NiAl(110)/single-layer GaSe; ML-r2SCAN+rVV10 with HSE06 band edges (remark: this method failed a lab check); electron barrier: 1.03 eV
Re(10$\bar{1}$0)/single-layer PdSe$_2$; ML-r2SCAN+rVV10 with HSE06 band edges (remark: this method failed a lab check); electron barrier: 1.26 eV
monolayer TiS3 on 1T-TaSe2; ML-r2SCAN+rVV10 with HSE06 band edges (remark: this method failed a lab check); electron barrier: 0.45 eV
V(110)/single-layer GaTe; ML-r2SCAN+rVV10 with HSE06 band edges (remark: this method failed a lab check); electron barrier: 0.63 eV
TaSe$_2$/single-layer MoSe$_2$; ML-r2SCAN+rVV10 with HSE06 band edges (remark: this method failed a lab check); electron barrier: 1.58 eV
CuZn(110)/single-layer BiOCl; ML-r2SCAN+rVV10 with HSE06 band edges (remark: this method failed a lab check); electron barrier: -0.12 eV
Pd(111)/single-layer BiOCl; ML-r2SCAN+rVV10 with HSE06 band edges (remark: this method failed a lab check); electron barrier: 0.07 eV
VTe$_2$/single-layer SnO; ML-r2SCAN+rVV10 with HSE06 band edges (remark: this method failed a lab check); electron barrier: 2.52 eV
monolayer ZrNCl on PdBi2; ML-r2SCAN+rVV10 with HSE06 band edges (remark: this method failed a lab check); electron barrier: 0.14 eV
Co(0001)/single-layer phosphorene; ML-r2SCAN+rVV10 with HSE06 band edges (remark: this method failed a lab check); electron barrier: 0.57 eV
monolayer HfS2 on Al(100); ML-r2SCAN+rVV10 with HSE06 band edges (remark: this method failed a lab check); electron barrier: 0.31 eV
MoSi$_2$(110)/single-layer MoSSe (Se side down); ML-r2SCAN+rVV10 with HSE06 band edges (remark: this method failed a lab check); electron barrier: 0.65 eV
monolayer GaS on Pb(111); ML-r2SCAN+rVV10 with HSE06 band edges (remark: this method failed a lab check); electron barrier: 0.45 eV
monolayer HfSe2 on VS2; ML-r2SCAN+rVV10 with HSE06 band edges (remark: this method failed a lab check); electron barrier: 0.77 eV
monolayer WSSe (S side down) on RhTe2; ML-r2SCAN+rVV10 with HSE06 band edges (remark: this method failed a lab check); electron barrier: 0.88 eV
monolayer MoSe2 on Rh(111); ML-r2SCAN+rVV10 with HSE06 band edges (remark: this method failed a lab check); electron barrier: 0.92 eV
monolayer MoSi2N4 on Ag(110); ML-r2SCAN+rVV10 with HSE06 band edges (remark: this method failed a lab check); electron barrier: 0.03 eV
monolayer HfS2 on PtTe; ML-r2SCAN+rVV10 with HSE06 band edges (remark: this method failed a lab check); electron barrier: 0.28 eV
monolayer SnS2 on In(001); ML-r2SCAN+rVV10 with HSE06 band edges (remark: this method failed a lab check); electron barrier: 0.20 eV
HfN(100)/single-layer Bi$_2$Se$_3$; ML-r2SCAN+rVV10 with HSE06 band edges (remark: this method failed a lab check); electron barrier: -0.88 eV
Cu$_3$Au(111)/single-layer GaSe; ML-r2SCAN+rVV10 with HSE06 band edges (remark: this method failed a lab check); electron barrier: 0.77 eV
TiSe$_2$/single-layer HfSe$_2$; ML-r2SCAN+rVV10 with HSE06 band edges (remark: this method failed a lab check); electron barrier: 0.66 eV
AuAl$_2$(111)/single-layer Bi$_2$Se$_3$; ML-r2SCAN+rVV10 with HSE06 band edges (remark: this method failed a lab check); electron barrier: -0.89 eV
Ca$_2$N/single-layer SnS; ML-r2SCAN+rVV10 with HSE06 band edges (remark: this method failed a lab check); electron barrier: 0.87 eV